Neural-network predictions for real and hypothetical materials:

Calculations on amorphous Ge17Sb23Se60 with ML-r²SCAN+rVV10 (remark: a learned potential made the glass) yield a density of 4.80 g/cm^3.

With ML-DFT-r2SCAN, we obtain for the (001) face of Gd₄ZnO₄TeSe₂ (space group #119) an ionisation energy of 5.96 eV.

With ML-DFT-r2SCAN, we obtain for a neutral Ge vacancy in Y2GeO5 (space group C2/c) (Ge-rich) an E_form of 9.61 eV.

With ML-r²SCAN+rVV10, we obtain for the K(110)/scheelite-type CaMoO₄(001) interface (remark: this method failed a lab check) an ideal work of separation of 0.58 J m⁻².

With ML-DFT-HSE06, we obtain for C(Sb) in tetragonal double perovskite Sr₂GaSbO₆ (remark: further charges may be stable) an acceptor ionization energy (0/-) of 1.25 eV.

Calculations on B3BiO6 (space group R3) with ML-DFT-r2SCAN yield an incompressibility of 123 GPa.

Calculations on CaThN₂ (space group #166) with ML-r²SCANh yield an εs of 44.9.

Calculations on CaLa₂Po₄ (space group #12) with ML-r²SCAN+rVV10 yield a formation energy from the elements of -1.54 eV atom⁻¹.